# Approximate values from a learned model for possibly hypothetical materials

We ran ML-r²SCAN+rVV10 with HSE06 band edges on Cmcm NaAlF4(010) with a Fd-3m Gd2Ti2O7(100) overlayer (remark: 4f levels left out) and found that its valence offset (film less substrate) is 3.1 eV. When a-CoNiTa (atomic ratio Co:Ni:Ta = 69:20:11) is calculated with ML-r2SCAN meta-GGA (remark: a learned potential made the glass), the density is 10.4 g/cm³. We ran ML-r²SCAN+rVV10 on a neutral Se vacancy in Zn3TeSe2 (space group Cc) (Se-rich) and found that its defect formation energy is 3.8 eV. We ran ML-r²SCAN with HSE06 band edges on the VP–F-terminated diamond(001) interface (remark: this method failed a lab check) and found that its electron barrier is 1.5 eV. When MgZn5Si6P12 (space group P1) is calculated with ML-HSEsol, the estimated band gap is 2.1 eV. When Ca4PdZn (space group P4/mmm, No. 123) is calculated with ML-r2SCAN meta-GGA, the bulk modulus is 30 GPa. We ran ML-HSE06 hybrid DFT on a Ga_O center in antifluorite Na2O (remark: further charges may be stable) and found that its transition level above valence band (+1/0) is 2.3 eV. When AgBaLaTe3 (space group P21/m, No. 11) is calculated with ML-r²SCAN and r²SCAN+rVV10, the electronic permittivity is 7.5. We ran ML-r²SCAN+rVV10 with HSE06 band edges on Fm-3m MgO(100) with a P4mm PbTiO3(100) overlayer and found that its valence offset (film less substrate) is 0.9 eV. We ran ML-r²SCAN+rVV10 with HSE06 band edges on I41/amd Mg2NF(001) with a P63/mmc InSe(0001) overlayer and found that its valence offset (film less substrate) is -0.5 eV. We ran ML-r2SCAN meta-GGA on CaMnP2Zn (space group P3m1, No. 156) (temperature: 300) and found that its mean lattice thermal conductivity with one isotope of each element at 300 K by the Boltzmann equation in r2SCAN is 7 W/(m K). We ran ML-r2SCAN meta-GGA on IrLa2O12Ta3 (space group P-1, No. 2) and found that its energy of formation is -3.0 eV per atom.